- AlAuRuSb in #119: ML-DFT (r2SCAN) energy of formation -0.18 eV per atom
- SeSnTl₂ in #122, (001) surface, from the bulk band edges: ML-r2SCAN+rVV10 ionization potential 4.01 eV
- La₃O₁₄YZr₄ in #6: ML-DFT (r2SCAN) shear modulus 82 GPa
- junction between SrTiO₃ and CaSnO₃, strained to KTaO₃ (001): an ML model of a dielectric-dependent hybrid + SOC (remark: this method failed a lab check) hole barrier from the first layer into the second 1.09 eV